Estimated by a model fitted to DFT

Crystal	Method	Remark	Work of separation [J/m²]
CaHBr(001) [P4/nmm]/CaMoO4(001) [I4_1/a]	ML-predicted r²SCAN+rVV10	-	0.4
CaCd2As2(0001) [P-3m1]/GaP(110) [F-43m]	ML-predicted r²SCAN+rVV10	-	0.7
Cu3NbS4(100) [P-43m]/RbLaO2(10-14) [R-3m]	ML-predicted r²SCAN+rVV10	-	1.1
Pd20Te7(11-20) [R-3]/Ba2OTe(001) [P4/nmm]	ML-predicted r²SCAN+rVV10	this method failed a lab check: work of separation	0.9
Co(0001) on top of Ti2N(110)	ML-predicted r²SCAN+rVV10	this method has passed no lab check, and failed one on pairs that react	3.6
Al(111) on top of KBr(110)	ML-predicted r²SCAN+rVV10	this method failed a lab check: a work of adhesion's change between two substrates	0.3
Fm-3m ScSb(100) on Fm-3m CaTe(100)	ML-predicted r²SCAN+rVV10	this method failed a lab check: work of separation	0.4
LaRh2(111) [Fd-3m]/HfIr3(100) [Pm-3m]	ML-predicted r²SCAN+rVV10	-	3.9
MnAs(10-11) [P6_3/mmc]/Pd(100) [Fm-3m]	ML-predicted r²SCAN+rVV10	-	3.2
TaIr3(100) [Pm-3m]/Sc2Si2O7(110) [C2/m]	ML-predicted r²SCAN+rVV10	this method failed a lab check: work of separation	1.8
Ru(0001) on top of TiN(001)	ML-predicted r²SCAN+rVV10	this method has passed no lab check, and failed one on pairs that react	2.8
Ca(110) [Fm-3m]/Ir(100) [Fm-3m]	ML-predicted r²SCAN+rVV10	-	3.7
V2GaC(0001) [P6_3/mmc]/ThIr5(10-10) [P6/mmm]	ML-predicted r²SCAN+rVV10	-	5.6
Pm-3m TaIr3(100) on I4/mcm Ni2B(101)	ML-predicted r²SCAN+rVV10	-	5.5
ZrC(100) [Fm-3m]/ZnAl2S4(100) [Fd-3m]	ML-predicted r²SCAN+rVV10	this method failed a lab check: work of separation	0.6
NbPd3(101) [I4/mmm]/Si3N4(10-10) [P6_3/m]	ML-predicted r²SCAN+rVV10	this method failed a lab check: work of separation	3.5
HoTe(100) [Fm-3m]/Ag(111) [Fm-3m]	ML-predicted r²SCAN+rVV10	-	1.3
TaN(11-20) [P-62m]/Ir(100) [Fm-3m]	ML-predicted r²SCAN+rVV10	-	2.9
NdGa2(10-11) [P6/mmm]/Ti5Al2C3(0001) [R-3m]	ML-predicted r²SCAN+rVV10	-	3.1
Ta2GaC(0001) [P6_3/mmc]/HgIn(11-20) [R-3m]	ML-predicted r²SCAN+rVV10	-	2.8
RbCl(100) [Fm-3m]/InBr(010) [Cmcm]	ML-predicted r²SCAN+rVV10	-	0.3
P63/mmc Ti2AlN(0001) on P6/mmm HfB2(10-11)	ML-predicted r²SCAN+rVV10	-	4.4
Mo3Ga(110) [Pm-3n]/AlInAs2(112) [P-4m2] [zincblende (110)]	ML-predicted r²SCAN+rVV10	this method failed a lab check: work of separation	3
FePd(101) [P4/mmm]/KMgF3(100) [Pm-3m]	ML-predicted r²SCAN+rVV10	this method failed a lab check: work of separation	0.6
InGaN2(100) [Pmc2_1] [wurtzite (11-20)]/Ge(110) [Fd-3m]	ML-predicted r²SCAN+rVV10	-	1.7
TmTl(110) [Pm-3m]/GeSb2Te4(0001) [R-3m]	ML-predicted r²SCAN+rVV10	this method failed a lab check: work of separation	1.2
CuZn(110) on LaAlO3(11−20) (rhombohedral perovskite structure)	ML-predicted r²SCAN+rVV10	this method failed a lab check: a work of adhesion's change between two substrates	1.1
P63/mmc Cd(10-10) on Pmc21 AlGaN2(100) [wurtzite (11-20)]	ML-predicted r²SCAN+rVV10	this method failed a lab check: work of separation	1.1
GeAsSe(001) [Pnna]/IrF3(01-12) [R-3c]	ML-predicted r²SCAN+rVV10	-	0.7
Zr3Te(110) [I-4]/PdSi(111) [Pnma]	ML-predicted r²SCAN+rVV10	-	4.3
La2BiO2(101) [I4/mmm]/BN(100) [F-43m]	ML-predicted r²SCAN+rVV10	this method failed a lab check: work of separation	1.7
I-42d CuBS2(110) on P63/mmc MoSe2(0001)	ML-predicted r²SCAN+rVV10	-	0.3